{"formula": "a-AsSbTeSe (atomic ratio As:Sb:Te:Se = 5:4:81:10)", "xc": "ML-r2SCAN+D3", "remark": "a learned potential made the glass", "estimated bandgap without tail states [eV]": 0.88}
{"formula": "Sm₂Li₂Ge₃", "sg": "Cmcm, orthorhombic", "xc": "ML-r2SCAN", "shear modulus of elasticity [GPa]": 52}
{"formula": "KLaCuWO6", "sg": "P21/m", "xc": "ML-HSE06", "estimated band-gap energy [eV]": 3.68}
{"formula": "ScAgSeS", "sg": "R3m, rhombohedral", "xc": "ML-HSE06+D3", "estimated band-gap energy [eV]": 2.01}